* SiO₂/HfO₂ (amorphous, oxide dipole layer with Sn/V = 75/25): ML-r2SCAN (remark: a learned potential made the glass; this method failed a lab check; the HfO2 is largely crystalline) ΔVt -0.080 V
* SiO₂/HfO₂ (amorphous, oxide dipole layer with Nd/Sn = 75/25): ML-r2SCAN (remark: a learned potential made the glass; this method failed a lab check; the HfO2 is largely crystalline) ΔVt -0.462 V
* SiO₂/HfO₂ (amorphous, oxide dipole layer with Na/B = 75/25): ML-r2SCAN (remark: a learned potential made the glass; this method failed a lab check; the HfO2 is largely crystalline) ΔVt -1.374 V
* SiO₂/HfO₂ (amorphous, oxide dipole layer with Y/Li = 75/25): ML-r2SCAN (remark: a learned potential made the glass; this method failed a lab check; the HfO2 is largely crystalline) ΔVt -0.562 V
* amorphous SiO₂/HfO₂ stack with a layer of yttrium oxide at a cation areal density of 3.6×10¹⁴ cm⁻²: ML-r2SCAN (remark: a learned potential made the glass; this method failed a lab check; the HfO2 is largely crystalline) ΔVt -0.389 V
* amorphous SiO₂/HfO₂ stack with a layer of silicon oxide at a cation areal density of 3.6×10¹⁴ cm⁻²: ML-r2SCAN (remark: a learned potential made the glass; this method failed a lab check; the HfO2 is largely crystalline) ΔVt -0.112 V
* SiO₂/HfO₂ (amorphous, oxide dipole layer with Rb/Zr = 50/50): ML-r2SCAN (remark: a learned potential made the glass; this method failed a lab check; the HfO2 is largely crystalline) ΔVt -1.154 V
* SiO₂/HfO₂ (amorphous, oxide dipole layer with Eu/Y = 50/50): ML-r2SCAN (remark: a learned potential made the glass; this method failed a lab check; the HfO2 is largely crystalline) ΔVt -0.417 V
* amorphous SiO2/HfO2 with an oxide layer of 50% Rb and 50% La: ML-r2SCAN (remark: a learned potential made the glass; this method failed a lab check; the HfO2 is largely crystalline) ΔVt -1.376 V
* SiO₂/HfO₂ (amorphous, oxide dipole layer with Ac/Li = 75/25): ML-r2SCAN (remark: a learned potential made the glass; this method failed a lab check; the HfO2 is largely crystalline) ΔVt -0.701 V
* SiO₂/HfO₂ (amorphous, oxide dipole layer with C/Te = 50/50): ML-r2SCAN (remark: a learned potential made the glass; this method failed a lab check; the HfO2 is largely crystalline) ΔVt -0.916 V
* amorphous SiO₂/HfO₂ stack with an oxide layer whose cations are 50% samarium and 50% lutetium at a combined areal density of 10.9×10¹⁴ cm⁻²: ML-r2SCAN (remark: a learned potential made the glass; this method failed a lab check; the HfO2 is largely crystalline) ΔVt -0.369 V
* amorphous SiO2/HfO2 with an oxide layer of 75% Na and 25% Sn: ML-r2SCAN (remark: a learned potential made the glass; this method failed a lab check; the HfO2 is largely crystalline) ΔVt -1.262 V
* SiO₂/HfO₂ (amorphous, oxide dipole layer with B/Sm = 50/50): ML-r2SCAN (remark: a learned potential made the glass; this method failed a lab check; the HfO2 is largely crystalline) ΔVt -0.336 V
* amorphous SiO2/HfO2 with an oxide layer of 75% U and 25% Nd: ML-r2SCAN (remark: a learned potential made the glass; this method failed a lab check; the HfO2 is largely crystalline) ΔVt -0.237 V
* SiO₂/HfO₂ (amorphous, oxide dipole layer with Ge/C = 75/25): ML-r2SCAN (remark: a learned potential made the glass; this method failed a lab check; the HfO2 is largely crystalline) ΔVt -0.186 V
* SiO₂/HfO₂ (amorphous, oxide dipole layer with Na/Lu = 75/25): ML-r2SCAN (remark: a learned potential made the glass; this method failed a lab check; the HfO2 is largely crystalline) ΔVt -1.337 V
* SiO₂/HfO₂ (amorphous, oxide dipole layer with Ba/Yb = 75/25): ML-r2SCAN (remark: a learned potential made the glass; this method failed a lab check; the HfO2 is largely crystalline) ΔVt -1.164 V
* SiO₂/HfO₂ (amorphous, oxide dipole layer with Hg/Mg = 50/50): ML-r2SCAN (remark: a learned potential made the glass; this method failed a lab check; the HfO2 is largely crystalline) ΔVt -0.650 V
* amorphous SiO₂/HfO₂ stack with a layer of protactinium oxide at a cation areal density of 10.9×10¹⁴ cm⁻²: ML-r2SCAN (remark: a learned potential made the glass; this method failed a lab check; the HfO2 is largely crystalline) ΔVt -0.213 V
* SiO₂/HfO₂ (amorphous, oxide dipole layer with Bi/Pm = 75/25): ML-r2SCAN (remark: a learned potential made the glass; this method failed a lab check; the HfO2 is largely crystalline) ΔVt -0.682 V
* SiO₂/HfO₂ (amorphous, oxide dipole layer with Mg/Sn = 50/50): ML-r2SCAN (remark: a learned potential made the glass; this method failed a lab check; the HfO2 is largely crystalline) ΔVt -0.164 V
* amorphous SiO2/HfO2 with an oxide layer of 75% Sr and 25% B: ML-r2SCAN (remark: a learned potential made the glass; this method failed a lab check; the HfO2 is largely crystalline) ΔVt -0.986 V
* SiO₂/HfO₂ (amorphous, oxide dipole layer with Be/Po = 75/25): ML-r2SCAN (remark: a learned potential made the glass; this method failed a lab check; the HfO2 is largely crystalline) ΔVt -0.409 V
* amorphous SiO₂/HfO₂ with a dipole layer of Na oxide: ML-r2SCAN (remark: a learned potential made the glass; this method failed a lab check; the HfO2 is largely crystalline) ΔVt -1.634 V
* SiO₂/HfO₂ (amorphous, oxide dipole layer with U/Zr = 50/50): ML-r2SCAN (remark: a learned potential made the glass; this method failed a lab check; the HfO2 is largely crystalline) ΔVt -0.174 V
* SiO₂/HfO₂ (amorphous, oxide dipole layer with Ba/Ta = 75/25): ML-r2SCAN (remark: a learned potential made the glass; this method failed a lab check; the HfO2 is largely crystalline) ΔVt -1.123 V
* SiO₂/HfO₂ (amorphous, oxide dipole layer with Lu/Tl = 50/50): ML-r2SCAN (remark: a learned potential made the glass; this method failed a lab check; the HfO2 is largely crystalline) ΔVt -0.742 V
* amorphous SiO2/HfO2 with an oxide layer of 50% Ra and 50% Th: ML-r2SCAN (remark: a learned potential made the glass; this method failed a lab check; the HfO2 is largely crystalline) ΔVt -0.789 V
* SiO₂/HfO₂ (amorphous, oxide dipole layer with Tm/Mo = 50/50): ML-r2SCAN (remark: a learned potential made the glass; this method failed a lab check; the HfO2 is largely crystalline) ΔVt -0.139 V
* amorphous SiO2/HfO2 with an oxide layer of 75% Rb and 25% Ac: ML-r2SCAN (remark: a learned potential made the glass; this method failed a lab check; the HfO2 is largely crystalline) ΔVt -1.819 V
* SiO₂/HfO₂ (amorphous, oxide dipole layer with Sc/Zr = 50/50): ML-r2SCAN (remark: a learned potential made the glass; this method failed a lab check; the HfO2 is largely crystalline) ΔVt -0.088 V